# A fitted model's guesses

We ran ML-HSE06 hybrid DFT on Nb on Hf's site in Sr6CdHf(BO3)6 [R-3] (remark: further charges may be stable) and found that its acceptor ionization energy (0/−1) is 4.1 eV.

We ran ML-HSE06 hybrid DFT on PbHo2Te4 [Pnma, no. 62] (remark: 4f levels left out) and found that its estimated E_gap is 1.7 eV.

We ran ML-r2SCAN+rVV10 on a-B0.49Ca0.28Si0.15Al0.08Ox (remark: a learned potential made the glass) and found that its Young's modulus is 60 GPa.

When CeBr2 [P63/mmc] is calculated with ML-r2SCAN+rVV10, the estimated E_gap is 0.1 eV.

We ran ML-r2SCAN meta-GGA on B4O4SeCr2 [Amm2, no. 38] and found that its electronic part of the relative permittivity (ε_el) is 6.5.

We ran ML-r2SCAN+U on double perovskite Sr2CaUO6 (remark: without LO-TO splitting) and found that its ω_max(Γ) is 727 cm-1.

When La6CoAgBi2PtO16 [Pnma, no. 62] is calculated with ML-r2SCAN meta-GGA, the enthalpy of formation is -2.5 eV/atom.

We ran ML-HSE06 hybrid DFT on NaReSiB6O15 [I-4m2, no. 119] and found that its electronic part of the relative permittivity (ε_el) is 2.6.

We ran ML-HSE06 + spin-orbit coupling on the InxAl1−xP (x = 0.625)/InxAl1−xAs (x = 0.25) interface on InP(110) (remark: this method failed a lab check) and found that its CBM of In0.25Al0.75As relative to In0.625Al0.375P is 0.2 eV.

We ran ML-r2SCAN meta-GGA on N2Al [I4/mcm, no. 140] and found that its bulk modulus K is 188 GPa.

We ran ML-HSE06 hybrid DFT on a Tl self-interstitial (Tl_i) in BiTl3Se6 [P2_1/m, no. 11] (remark: further charges may be stable) and found that its trap level E_t − E_v (+1/0) is 0.7 eV.

We ran ML-revTPSS on CaCuGe [R3m, no. 160] and found that its estimated E_gap is 0.0 eV.